Rough figures, taken from calculations and perturbed at random

With approximate HSE06, we obtain for the F–Ge complex (F_i–Ge_Zr) in monoclinic zirconium dioxide (remark: Ge_Zr–F_i can rearrange into a lower defect; the host may rearrange around F_i(0); F_i can rearrange into a lower defect) a binding energy of the complex (positive = bound) for Ge_Zr⁰ + F_i⁰ -> (Ge_Zr-F_i)⁰ of 1.03 eV.

With approximate HSE06, we obtain for the vacancy–Li complex (V_Zn–Li_Zn) in zinc oxide (ZnO) (remark: Li_Zn probably holds its hole too weakly here) a binding energy of the complex (positive = bound) for Li_Zn¹⁻ + V_Zn¹⁻ -> (Li_Zn-V_Zn)²⁻ of -0.23 eV.

With approximate HSE06, we obtain for the F–F complex (F_O–F_O) in alpha-quartz germania [P3121] a binding energy of the complex (positive = bound) for F_O¹⁺ + F_O¹⁺ -> (F_O-F_O)²⁺ of -0.04 eV.

With approximate HSE06, we obtain for the Mg–La complex (Mg_Hf–La_Hf) in ordered Hf0.5Zr0.5O2 [Pc] (long-range-ordered alloy) a binding energy of the complex (positive = bound) for La_Hf¹⁻ + Mg_Hf²⁻ -> (La_Hf-Mg_Hf)³⁻ of -0.28 eV.

Calculations on P on Si's site next to a vacancy of Si in 4H-SiC [P63mc] with approximate HSE06 (remark: P_Si–v_Si can rearrange into a lower defect; v_Si can rearrange into a lower defect) yield a binding energy of the complex (positive = bound) for E_F = E_v + E_g/2 of 0.63 eV.

Calculations on the Mg–Be complex (Mg_B–Be_B) in c-boron nitride with approximate HSE06 yield a binding energy of the complex (positive = bound) for neutral defects of 0.77 eV.

Calculations on the K–B complex (K_i–B_Si) in α-quartz silica with approximate HSE06 yield a binding energy of the complex (positive = bound) for B_Si⁰ + K_i¹⁺ -> (B_Si-K_i)¹⁺ of 1.05 eV.

Calculations on the W–La complex (W_Hf–La_Hf) in monoclinic hafnia [P21/c] with approximate HSE06 yield a binding energy of the complex (positive = bound) for La_Hf¹⁻ + W_Hf²⁺ -> (La_Hf-W_Hf)¹⁺ of 0.58 eV.

Calculations on In on Ga's site next to Li on Ga's site in wurtzite GaN [P63mc] with approximate HSE06 yield a binding energy of the complex (positive = bound) for In_Ga⁰ + Li_Ga¹⁺ -> (In_Ga-Li_Ga)¹⁺ of 0.15 eV.